Estimated by a model fitted to DFT

formula  functional  remark  result
LuS (100) [Fm-3m] deposited on GaN (110) [F-43m]  estimated r2SCAN+rVV10  this method failed a lab check: work of separation  interface separation energy 1.72 J/m2
Tc (0001) [P6_3/mmc] deposited on BaSnF6 (11-20) [R-3]  estimated r2SCAN+rVV10  this method failed a lab check: work of separation  interface separation energy 0.67 J/m2
Co2Si (101) [Pnma] deposited on Ag (110) [Fm-3m]  estimated r2SCAN+rVV10  -  interface separation energy 2.7 J/m2
ScRh3 (111) [Pm-3m] deposited on Zn (0001) [P6_3/mmc]  estimated r2SCAN+rVV10  -  interface separation energy 2.96 J/m2
F-43m CuI(100) on Pm-3m BaSnO3(110)  estimated r2SCAN+rVV10  -  interface separation energy 0.74 J/m2
SrAl4O7 (001) [C2/c] deposited on CdZnTe2 (100) [P-4m2] [zincblende (110)]  estimated r2SCAN+rVV10  -  interface separation energy 1.06 J/m2
NbB (001) [Cmcm] deposited on HfSiO4 (101) [I4_1/amd]  estimated r2SCAN+rVV10  this method failed a lab check: work of separation  interface separation energy 1.95 J/m2
TiRe (110) [Pm-3m] deposited on TaN (100) [Fm-3m]  estimated r2SCAN+rVV10  -  interface separation energy 4.09 J/m2
Fe3Al (110) [Fm-3m] deposited on SrP (10-10) [P-62m]  estimated r2SCAN+rVV10  this method failed a lab check: work of separation  interface separation energy 2.04 J/m2
Zn(0001) on MoO3(100) (molybdite structure)  estimated r2SCAN+rVV10  this method failed a lab check: a work of adhesion's change between two substrates  work of interfacial separation per unit area 0.7 J/m2
Fm-3m Al(100) on P-3m1 Ag2F(01-11)  estimated r2SCAN+rVV10  -  interface separation energy 2.25 J/m2
Cu (100) [Fm-3m] deposited on YP (100) [Fm-3m]  estimated r2SCAN+rVV10  -  interface separation energy 1.92 J/m2
Pm-3m NdHg(111) on Fddd RuAl2(001)  estimated r2SCAN+rVV10  this method failed a lab check: work of separation  interface separation energy 2.38 J/m2
I4/mcm W5Si3(101) on P63/mmc BaNiO3(10-10)  estimated r2SCAN+rVV10  this method failed a lab check: work of separation  interface separation energy 2.99 J/m2
BaNbO3 (111) [Pm-3m] deposited on Co2AlSi2 (0001) [P-3m1]  estimated r2SCAN+rVV10  -  interface separation energy 2.72 J/m2
4H-type SiC (10−10)/V (110) interface  estimated r2SCAN+rVV10  this method failed its lab check  work of interfacial separation per unit area 4.53 J/m2